Crystal; Symmetry; Case; Functional; Remark; Result
Tl5Ag3(P2S6)2; C2/c; Sr on Ag's site; an ML model of the study of a defect (r2SCAN+rVV10, against HSE06's band edges); further charges may be stable; E_form (mid-gap Fermi level, growth conditions favoring the defect) 1.24 eV
Zn2SiO4 phase IV; -; point defect P(Si); an ML model of the study of a defect (r2SCAN, against HSE06's band edges, with one trapped carrier's self-interaction removed); further charges may be stable; E_form (mid-gap Fermi level, growth conditions favoring the defect) -1.04 eV
Rb3Sc3NpS8; R-3m; point defect Y(S), growth conditions giving the lowest defect formation energy; ML-r2SCAN+rVV10 with HSE06 band edges; further charges may be stable; defect formation enthalpy with the Fermi energy at midgap 3.17 eV
DyZnAsO; P4/nmm; point defect W(Zn), growth conditions giving the lowest defect formation energy; ML-r2SCAN with HSE06 band edges; further charges may be stable; defect formation enthalpy with the Fermi energy at midgap 3.19 eV